Estimated by a model fitted to DFT

We ran estimated r2SCAN on interstitial Fe in charge state +1 in Ga2O3 (β-phase) and found that its migration barrier is 0.19 eV.

We ran surrogate HSE06 hybrid DFT on Ge on Al's site next to interstitial vanadium (V, which isn't a vacancy) in wurtzite AlN (P63mc) and found that its pairing energy (Ge<sub>Al</sub><sup>•</sup> + vanadium<sub>i</sub><sup>••</sup> ⇌ (Ge<sub>Al</sub>-vanadium<sub>i</sub>)<sup>•••</sup>, isolated defects minus complex) is -1.1 eV.

When Nb on Ga's site next to Sc on Ga's site in wurtzite GaN is calculated with ML-HSE06 (remark: shallow levels aren't counted), the location of ε(+2/+1) above the valence band edge is 2.07 eV.

When a complex of substitutional In on the Ge site and substitutional Au on the Ge site at nearest-neighbour separation in diamond-cubic Ge is calculated with ML-estimated HSE06 (remark: shallow levels aren't counted), the charge transition level (0/-1) below the conduction band minimum is 0.59 eV.

We ran ML-estimated HSE06 on Au on Si's site next to interstitial H in SiGe, ordered as zinc blende (the real alloy is random) and found that its binding energy of the complex formed via Au_Si(-1) + H_i(-1) → Au_Si–H_i(-2) is 0.53 eV.

When a complex of Al at a W site and a Mo_W substitution in 2H-WS2 (P63/mmc) is calculated with ML-predicted HSE06, the equilibrium binding energy at the valence band's top is -0.15 eV.

We ran surrogate HSE06 on interstitial Be next to interstitial Cr in diamond cubic Si (Fd-3m) (remark: shallow levels aren't counted) and found that its E(+2/+1) − E_VBM is 0.01 eV.

When a nearest-neighbor pair of an Al vacancy and Fe at an Al site in alpha-Al2O3 (R-3c) is calculated with estimated HSE06, the binding energy (positive if they attract) (Fe_Al(0) + v_Al(-2) → Fe_Al–v_Al(-2)) is 1.01 eV.